3C-SiC(001) covered by Nb6C5; ML-r²SCAN with HSE06 band edges (remark: this method failed a lab check); electron barrier 0.3 eV
diamond(110) covered by titanium monosulfide; ML-r²SCAN with HSE06 band edges (remark: this method failed a lab check); electron barrier 4.2 eV
InGaP2(110) covered by divanadium carbide; ML-r²SCAN with HSE06 band edges (remark: this method failed a lab check); electron barrier 0.7 eV
IrTe2 on Si(111); ML-r²SCAN with HSE06 band edges (remark: this method failed a lab check); electron barrier 0.6 eV
cadmium sulfide (0001) covered by rhenium trioxide; ML-r²SCAN with HSE06 band edges (remark: this method failed a lab check); electron barrier 0.7 eV
H-terminated diamond(001) covered by Sc3RuC4; ML-r²SCAN with HSE06 band edges (remark: this method failed a lab check); electron barrier 4.6 eV
PdCu on Ga2AsSb(001); ML-r²SCAN with HSE06 band edges (remark: this method failed a lab check); electron barrier 0.2 eV
Cd2SeTe(001) covered by ZrCr2; ML-r²SCAN with HSE06 band edges (remark: this method failed a lab check); electron barrier 0.0 eV
SiGe(001) covered by PtZn; ML-r²SCAN with HSE06 band edges (remark: this method failed a lab check); electron barrier 0.7 eV
O-terminated diamond(110) covered by gadolinium diboride; ML-r²SCAN with HSE06 band edges (remark: this method failed a lab check; 4f levels left out); electron barrier 2.5 eV
In2AsP(001) covered by MgCu2; ML-r²SCAN with HSE06 band edges (remark: this method failed a lab check); electron barrier -0.2 eV
BePd on InP(001); ML-r²SCAN with HSE06 band edges (remark: this method failed a lab check); electron barrier 0.4 eV
NbRh3 on ZnTe(110); ML-r²SCAN with HSE06 band edges (remark: this method failed a lab check); electron barrier 1.1 eV
AlGaAs2(110) covered by Rh2Si; ML-r²SCAN with HSE06 band edges (remark: this method failed a lab check); electron barrier 0.8 eV
aluminum nitride (0001) covered by LaIr2; ML-r²SCAN with HSE06 band edges (remark: this method failed a lab check); electron barrier 3.0 eV
zinc sulfide (001) covered by Ta2Ni; ML-r²SCAN with HSE06 band edges (remark: this method failed a lab check); electron barrier 1.2 eV
AlGaN2(000-1) covered by VPt2; ML-r²SCAN with HSE06 band edges (remark: this method failed a lab check); electron barrier 2.0 eV
SiGe(001) covered by rhodium silicide; ML-r²SCAN with HSE06 band edges (remark: this method failed a lab check); electron barrier 0.8 eV
Ru on β-Ga2O3(-201); ML-r²SCAN with HSE06 band edges (remark: this method failed a lab check); electron barrier 0.9 eV
germanium(111) covered by Ta2AlC; ML-r²SCAN with HSE06 band edges (remark: this method failed a lab check); electron barrier 0.5 eV
YPt3 on ZnO(000-1); ML-r²SCAN with HSE06 band edges (remark: this method failed a lab check); electron barrier 0.1 eV
germanium(110) covered by Hf2Ni; ML-r²SCAN with HSE06 band edges (remark: this method failed a lab check); electron barrier 0.5 eV
germanium(110) covered by ZrNi2Ga; ML-r²SCAN with HSE06 band edges (remark: this method failed a lab check); electron barrier 0.5 eV
La2Sn5 on 4H-SiC(000-1); ML-r²SCAN with HSE06 band edges (remark: this method failed a lab check); electron barrier 2.4 eV
YIn3 on SiGe(001); ML-r²SCAN with HSE06 band edges (remark: this method failed a lab check); electron barrier 0.3 eV
Ga2AsSb(001) covered by yttrium dicarbide; ML-r²SCAN with HSE06 band edges (remark: this method failed a lab check); electron barrier -0.1 eV
cadmium telluride (001) covered by PtSn2; ML-r²SCAN with HSE06 band edges (remark: this method failed a lab check); electron barrier 0.4 eV
zinc oxide (0001) covered by zirconium disilicide; ML-r²SCAN with HSE06 band edges (remark: this method failed a lab check); electron barrier -0.8 eV
ScNiGa2 on CdTe(001); ML-r²SCAN with HSE06 band edges (remark: this method failed a lab check); electron barrier 0.3 eV
ZrRh3 on diamond(111); ML-r²SCAN with HSE06 band edges (remark: this method failed a lab check); electron barrier 4.2 eV
silicon(110) covered by tetraberyllium boride; ML-r²SCAN with HSE06 band edges (remark: this method failed a lab check); electron barrier 0.3 eV
β-Ga2O3(-201) covered by RhSn; ML-r²SCAN with HSE06 band edges (remark: this method failed a lab check); electron barrier 0.7 eV